Rough figures, taken from calculations and perturbed at random.

For the ideal work of separation (unrelaxed) for the single-layer Bi$_2$Se$_3$/Sn(100) interface, the approximate r2SCAN+rVV10 value is 0.7 J m⁻².
The value we adopt for the approximate DFT-r2SCAN work of separation W$_{sep}$ without relaxation of a largely disordered CuHf gate electrode on a-HfO$_2$, with 2 O/nm² at the interface (remark: a learned potential made the glass) is 3.8 J m⁻².
Estimated ideal work of separation (unrelaxed) for the single-layer MoSSe (S side down)/Td-WTe$_2$ interface (approximate r2SCAN+rVV10): 0.1 J m⁻².
The value we adopt for the approximate DFT-r2SCAN work of separation W$_{sep}$ without relaxation of a Ru$_3$Ta gate electrode on a-ZrO$_2$ (remark: a learned potential made the glass) is 2.7 J m⁻².
Estimated work of separation W$_{sep}$ without relaxation for Fe3W on amorphous Al2O3 (remark: a learned potential made the glass) (approximate DFT-r2SCAN): 2.1 J m⁻².
Within the approximate r2SCAN+rVV10 approximation, the ideal work of separation (unrelaxed) for the single-layer SnS/Ta(100) interface (remark: the sheet didn't stay whole) takes the value 4.86 J m⁻².
The approximate r2SCAN+rVV10 data give the ideal work of separation (unrelaxed) for monolayer WS2 on Tl(0001) as about 0.53 J m⁻².
The work of separation W$_{sep}$ without relaxation obtained with approximate DFT-r2SCAN for a Ti$_3$Be gate electrode on a-Al$_2$O$_3$ (remark: a learned potential made the glass) is 4.17 J m⁻².
The approximate DFT-r2SCAN prediction for the work of separation W$_{sep}$ without relaxation of a Cd$_3$Y gate electrode on a-Al$_2$O$_3$ (remark: a learned potential made the glass) is about 1.5 J m⁻².
For a system consisting of crystalline HfWN2 on amorphous Al2O3 with 4.5 O/nm² between them (remark: a learned potential made the glass), the approximate DFT-r2SCAN work of separation W$_{sep}$ without relaxation is about 4.4 J m⁻².
The short answer is that the approximate r2SCAN+rVV10 ideal work of separation (unrelaxed) for monolayer GaS on Cu(110) is 1.0 J m⁻².
For a system consisting of the single-layer ZrSe$_2$/NiAl(110) interface, the approximate r2SCAN+rVV10 ideal work of separation (unrelaxed) is about 0.66 J m⁻².
Estimated ideal work of separation (unrelaxed) for the single-layer h-BN/Re(0001) interface (approximate r2SCAN+rVV10): about 1.1 J m⁻².
Using approximate DFT-r2SCAN, we find that the work of separation W$_{sep}$ without relaxation for largely disordered TcY on amorphous Al2O3 (remark: a learned potential made the glass) is 4.87 J m⁻².
Approximate DFT-r2SCAN | a crystalline MoTa gate electrode on a-HfO$_2$, with 2 O/nm² at the interface (remark: a learned potential made the glass) | work of separation W$_{sep}$ without relaxation | about 2.25 J m⁻²
In this work, the work of separation W$_{sep}$ without relaxation for a V gate electrode on a-HfO$_2$ (remark: a learned potential made the glass) at the approximate DFT-r2SCAN level is 3.4 J m⁻².
Approximate DFT-r2SCAN | NbRu on amorphous SiO2 (remark: a learned potential made the glass) | work of separation W$_{sep}$ without relaxation | about 2.01 J m⁻²
